ML-r²SCAN gives Au3InY4 (space group P4/mmm, #123) an imaginary part of the dielectric function at 633 nm of 11.6.